Values estimated by a neural network for real and hypothetical materials (not simulated directly).

ML-r2SCAN+rVV10 with HSE06 band edges run on orthorhombic perovskite-type SrHfO3 (001) covered by Sb (0001) finished: Φ_Bn = 2.6 eV
ML-r2SCAN+rVV10 with HSE06 band edges run on rock salt-type SrO (110) covered by Cd (0001) finished: Φ_Bn = 1.5 eV
ML-r2SCAN+rVV10 with HSE06 band edges run on rhombohedral trifluoride-type AlF3 (10−10) covered by CoAl (110) finished: Φ_Bn = 2.8 eV
ML-r2SCAN+rVV10 with HSE06 band edges run on berlinite-type GaPO4 (01−12) covered by Cu3Au (111) finished: Φ_Bn = 2.6 eV
ML-r2SCAN+rVV10 with HSE06 band edges run on GeO2 (110) (rutile type) covered by Tl (0001) finished: Φ_Bn = 0.3 eV
ML-r2SCAN+rVV10 with HSE06 band edges run on wolframite-type InTaO4 (−111) covered by Sn (100) finished: Φ_Bn = 1.9 eV
ML-r2SCAN+rVV10 with HSE06 band edges run on Mg-terminated cubic perovskite-type KMgF3 (001) covered by NiAl (110) finished: Φ_Bn = 4.3 eV
ML-r2SCAN+rVV10 with HSE06 band edges run on Rh(001) on YAlO3(001) (orthorhombic perovskite structure) finished: Φ_Bn = 3.9 eV